About these data: all values are estimated by a machine-learned model of the named method and are neither calculated nor measured. Some random noise has been added.

At the ML-estimated r2SCAN level, the interface segregation energy (referenced to the dopant inside the semiconductor, negative if the best interface site attracts it) for a single H interstitial located at the Ge(111)/Zr2Si boundary (remark: an idealized interface) is -2.2 eV.
The ML-estimated r2SCAN segregation energy (negative when the best interface site is more stable than a site inside the semiconductor) for the ScGe/Si(110) interface with B occupying one Si site (remark: an idealized interface) is -1.2 eV.
The bulk-to-interface segregation energy for an extra Cl atom between lattice sites at the SiGe(110) face beneath a layer of Sb (remark: an idealized interface), according to ML-estimated r2SCAN, is about -3.11 eV.
According to ML-estimated r2SCAN, the dopant segregation energy for the C49-TiSi2/SiGe(110) heterointerface hosting Fe at an interstitial site (remark: an idealized interface) equals -3.16 eV.
What does ML-estimated r2SCAN give for the segregation energy (dopant energy at the best interface site minus that inside the semiconductor) of Pd at an interstitial site at the Si(111) face beneath a layer of Mg (hcp) (remark: an idealized interface)? -2.3 eV.
